Learned estimates of DFT results

an ML model of a dielectric-dependent hybrid + spin-orbit coupling run on CaZrO3/KNbO3, pseudomorphic on PrScO3(001) (remark: this method failed a lab check) finished: VBM of CaZrO3 relative to KNbO3 = -0.59 eV
ML-r2SCAN+rVV10 run on triclinic C26H29NO6 (No. 1) finished: estimated bandgap = 3.18 eV
ML-r²SCAN run on tetragonal Sn5WCo2 (No. 139) finished: bulk modulus = 107 GPa
ML-r2SCAN, quasi-harmonic to first order run on CaFeSn2O6 (Cmmm) finished: α_V/3 at 300 K (r2SCAN) = 7.8 ppm/K
ML-r²SCAN run on cubic AlIn (No. 221), (100) slab finished: vacuum work function = 4.14 eV
ML-r²SCAN run on rhombohedral Co6AlGe (No. 166), (01-15) slab finished: surface energy per unit area = 2.13 J/m^2
an ML model of an optimally tuned hybrid with spin-orbit coupling run on monoclinic GeLuAgTe3 (No. 11) finished: estimated bandgap = 1.08 eV
ML-r²SCAN run on melt-quenched amorphous 60.1TiO2-25.9P2O5-14Al2O3 (mol%) (remark: a learned potential made the glass) finished: static relative permittivity = 10.5